Estimates from a network trained on simulations for possibly hypothetical materials:

Ir(111) on CaWO4(001) (scheelite structure) | ML-r²SCAN+rVV10 (remark: this method failed a lab check) | work of separation: 0.69 J/m²
orthorhombic CaMg14TiO16 (space group Pmmm), interstitial H atom | ML-r²SCAN with HSE06 band edges (remark: further charges may be stable) | transition level above valence band (+1/0): 1.39 eV
Y4Pt12Ga (space group Im-3m) | ML-r²SCAN | formation energy: -1.10 eV per atom
rhombohedral LiBO2 (space group R-3c) | ML-r²SCAN | hole mass: 3.3 m_e
tetragonal Hf4VAl (space group P-42m) | ML-r²SCAN | formation energy: -0.10 eV per atom
tetragonal UNiC2 (space group P4/nmm) | ML-r²SCAN | formation energy: -0.21 eV per atom
orthorhombic CuSbS2 (space group Pnma), S antisite on the Sb site | ML-HSE06 (remark: further charges may be stable) | transition level above valence band (0/-1): 0.46 eV
amorphous Zr0.62Ti0.31Hf0.07O2 | ML-r²SCAN+rVV10 (remark: a learned potential made the glass) | density: 5.37 g/cm³
monoclinic TeO3 (space group P21/c), C on the O site | ML-HSE06 (remark: further charges may be stable) | transition level above valence band (+1/0): 2.71 eV
rhombohedral KNa2TlF6 (space group R3) | ML-r²SCAN | hole mass: 27.6 m_e
monoclinic Rb2CoO2 (space group P21/c) | ML-r²SCAN | shear modulus: 10.6 GPa
Cu alloyed with Ca (T = 650 K) | ML-r²SCAN | free energy of segregation to grain boundaries: -1.36 eV
C15H14O4Te (space group P-1) | ML-r²SCAN+rVV10 | hole mass: 6.4 m_e
body-centered tetragonal In, dilute Ge solute | ML-r²SCAN | heat of solution from its element: 0.75 eV
AlAs/In0.6875Al0.1875Ga0.125P heterojunction (substrate: InP(001)) | ML-HSE06 + SOC (remark: this method failed a lab check) | electron barrier from the first layer into the second: -0.06 eV
CaScLa2Si2C (space group Cmm2) | ML-r²SCAN | plasma frequency: 1.79 eV
monoclinic Tl4WF7 (space group C2/m) | ML-HSE06 | electronic permittivity: 3.42
CrAu16Ge15 (space group Cm) | ML-r²SCAN | bulk modulus: 83 GPa
orthorhombic Ca2HfAg2TeF14(0 0 1) (space group Pmmm), from the bulk band edges | ML-HSE06 | ionization energy: 7.28 eV
triclinic KRb2MgCu2As2 (space group P1) | ML-HSE06 | electronic permittivity: 5.92
In0.1875Al0.125Ga0.6875As0.1875P0.8125/In0.5Al0.25Ga0.25P on GaAs(001) | ML-HSE06 + SOC (remark: this method failed a lab check) | electron barrier from the first layer into the second: 0.04 eV
trigonal Hg3GeS2F6 (space group P-3m1) | ML-HSE06 | estimated band gap: 4.32 eV
a-HfO2 covered by Co3Ir, with 7 O/nm² at the interface | ML-r²SCAN (remark: a learned potential made the glass; this method failed a lab check) | effective work function: 5.40 eV
rhombohedral Bi4As2S(01-15) (space group R-3m) | ML-r²SCAN+D4 | work function: 4.07 eV